Estimates, from a fitted model

ML-estimated band gap energy [eV]:
Pb0.2Fe1.8SiS4 | 1.2
InAgSO | 1.8
Cd0.5Hg0.5Al2S4 | 3.3
RuS1.425Se0.475 | 1.3
Li2OsO3 | 0.08
Pb0.81Cd0.19I2 | 2.5
HoCsO3 | 4.1
Mo0.82W0.18S0.76Se1.24 | 1.7
YAg3Se3 | 1.1
CuSe3 | 1.1
Ga2Ag2GeS6 | 2.7
Li5BHgPt2O9 | 2.1
Mo0.8Ge0.2S2 | 1.3
Ga0.1In0.9N | 1.1
cesium calcium iodide | 5.2
Ba3La7Y3S18 | 2.3
CuIn0.55Al0.45Se2 | 1.6
Eu4AgGaSe6 | 1.7
Gd2Cs3Ga3Te3S6 | 2.6
Ba0.16TaZn1.84N3 | 2.4
Co2EuO12P3 | 2.2
Cu3C8N8 | 3.3
Rb2LiGaF2.4Cl3.6 | 6.6
I-4 NaAlSiSe4 | 3.4